ML-r2SCAN+rVV10 with HSE06 band edges gives the In2O3(110) (bixbyite type)/Pb(111) interface an E_c − E_F at the interface of -0.17 eV.

ML-r2SCAN+rVV10 with HSE06 band edges predicts that the zircon-structured YPO4(100)/TiN(001) interface has an E_c − E_F at the interface of 2.50 eV.

ML-r2SCAN+rVV10 with HSE06 band edges gives Al3Sc(111) on Zr-ended SrZrO3(101) (orthorhombic perovskite structure) an E_c − E_F at the interface of 1.44 eV.

ML-r2SCAN+rVV10 with HSE06 band edges gives Bi(0001) on Hf-ended SrHfO3(101) (orthorhombic perovskite structure) an E_c − E_F at the interface of 3.20 eV.

ML-r2SCAN+rVV10 with HSE06 band edges gives the matlockite-structured LaOBr(001)/Ni(001) interface an E_c − E_F at the interface of 1.42 eV.

ML-r2SCAN+rVV10 with HSE06 band edges predicts that Co(0001) on SrMoO4(001) (scheelite structure) has an E_c − E_F at the interface of 0.98 eV.

ML-r2SCAN+rVV10 with HSE06 band edges predicts that CuPd(110) on Al2O3(01−12) (corundum structure) has an E_c − E_F at the interface of 4.45 eV.

ML-r2SCAN+rVV10 with HSE06 band edges gives the wurtzite-structured AlN(10−10)/Ni(001) interface an E_c − E_F at the interface of 3.22 eV.

ML-r2SCAN+rVV10 with HSE06 band edges gives the rock salt-structured LiCl(001)/NiAl(110) interface an E_c − E_F at the interface of 4.51 eV.

ML-r2SCAN+rVV10 with HSE06 band edges predicts that the orthorhombic perovskite-structured LaScO3(010)/NiAl(110) interface has an E_c − E_F at the interface of 2.77 eV.

ML-r2SCAN+rVV10 with HSE06 band edges gives the Sr-terminated orthorhombic perovskite-structured SrSnO3(010)/RuAl(110) interface an E_c − E_F at the interface of 0.20 eV.

ML-r2SCAN+rVV10 with HSE06 band edges gives the thortveitite-structured Y2Si2O7(111)/CuPd(110) interface an E_c − E_F at the interface of 2.90 eV.